Within ML-r²SCAN, orthorhombic Li$_{2}$FeF$_{4}$ (Pbam, No. 55) is found to have a centroid of the phonon DOS of 284 1/cm.
Within ML-r²SCAN, monoclinic Ca$_{2}$VF$_{7}$ (P2$_{1}$/c, No. 14) is found to have a maximum polar LO phonon wavenumber of 597 1/cm.
trigonal Ba$_{2}$Sr$_{3}$CaMg$_{2}$Si$_{4}$O$_{16}$ (P3m1, No. 156) was studied in ML-r2SCAN + SOC, where its r²SCAN bandgap including SOC equals 5.71 eV.
orthorhombic Na$_{2}$Se·5H$_{2}$O (Cmcm, No. 63) was studied in ML-r2SCAN+rVV10 shifted to the HSE06 gap, where its α at 589 nm (direct transitions only) equals 0.0 per μm.
In2Ni5Sn4Pt3 (Pmmn) was studied in ML-r²SCAN, where its resistivity × MFP, worst axis equals 26.0 ×10⁻¹⁶ Ω m².
Within ML-r²SCAN, monoclinic Ni$_{12}$Sn$_{26}$Pt$_{5}$Rh$_{6}$ (C2/m, No. 12) is found to have an unscreened Drude plasma energy of 3.84 eV.
Within ML-r²SCAN, tetragonal BaPd$_{2}$Ge$_{2}$ (I4/mmm, No. 139) is found to have an interband ε$_{2}$ at 0.75 eV of 21.6.
Within ML-r²SCAN, orthorhombic Hf$_{3}$ZnSr (Imma, No. 74) is found to have a B/G ratio of 1.80.